{"compound": "crystalline V3TaN4/a-HfSiO4 gate stack", "method": "ML-DFT (r2SCAN)", "remark": "a learned potential made the glass", "unrelaxed work of separation [J/m²]": 1.12}
{"compound": "Ru3Hf/a-HfO2 gate stack, interfacial oxygen 7 nm⁻²", "method": "ML-DFT (r2SCAN)", "remark": "a learned potential made the glass", "unrelaxed work of separation [J/m²]": 3.42}
{"compound": "V3Hf/a-Al2O3 gate stack", "method": "ML-DFT (r2SCAN)", "remark": "a learned potential made the glass", "unrelaxed work of separation [J/m²]": 3.53}
{"compound": "crystalline ZrWC2 on amorphous HfO2", "method": "ML-DFT (r2SCAN)", "remark": "a learned potential made the glass", "unrelaxed work of separation [J/m²]": 1.85}
{"compound": "Al3Mg/a-ZrO2 gate stack", "method": "ML-DFT (r2SCAN)", "remark": "a learned potential made the glass", "unrelaxed work of separation [J/m²]": 2.03}
{"compound": "crystalline TlCo/a-HfO2 gate stack", "method": "ML-DFT (r2SCAN)", "remark": "a learned potential made the glass", "unrelaxed work of separation [J/m²]": 0.43}
{"compound": "Tc3Ru on amorphous Al2O3", "method": "ML-DFT (r2SCAN)", "remark": "a learned potential made the glass", "unrelaxed work of separation [J/m²]": 2.01}
{"compound": "Ta3La/a-HfO2 gate stack, interfacial oxygen 4.5 nm⁻²", "method": "ML-DFT (r2SCAN)", "remark": "a learned potential made the glass", "unrelaxed work of separation [J/m²]": 2.98}
{"compound": "crystalline HfW/a-Al2O3 gate stack, interfacial oxygen 4.5 nm⁻²", "method": "ML-DFT (r2SCAN)", "remark": "a learned potential made the glass", "unrelaxed work of separation [J/m²]": 2.90}
{"compound": "crystalline Mo3WC4/a-HfO2 gate stack, interfacial oxygen 7 nm⁻²", "method": "ML-DFT (r2SCAN)", "remark": "a learned potential made the glass", "unrelaxed work of separation [J/m²]": 2.66}
{"compound": "Al3In/a-SiO2 gate stack", "method": "ML-DFT (r2SCAN)", "remark": "a learned potential made the glass", "unrelaxed work of separation [J/m²]": 0.50}
{"compound": "Sc3Y/a-HfSiO4 gate stack", "method": "ML-DFT (r2SCAN)", "remark": "a learned potential made the glass", "unrelaxed work of separation [J/m²]": 3.64}